Estimates, from a fitted model

For each compound: ML-estimated Debye temperature [kelvins]; ML-estimated highest optical phonon frequency [cm⁻¹]; ML-estimated bulk modulus B [GPa]
Sr$_{1.2}$Mn$_{1.8}$Sb$_{0.4975}$Bi$_{1.4925}$Te$_{0.01}$ is 186, 209, 38.0
Al0.9Mg0.03Pt0.0035Zn0.0665 (Fm-3m) is 435, 341, 75
VFeP (P-62m) is 582, 449, 201
zirconium nickel nitride (Zr$_3$Ni$_4$N$_4$) is 489, 607, 214
cubic iridium oxide (Ir$_{17}$O$_{15}$) (Pm$\bar{3}$m) is 312, 482, 298
yttrium nickel antimonide (YNi$_9$Sb$_2$) is 342, 275, 158
cubic Ba$_{0.92}$Ni$_4$Sb$_{10.41}$Sn$_{1.59}$ (Im$\bar{3}$) is 254, 219, 77
hafnium gallium oxide (HfGaO$_2$) is 349, 611, 138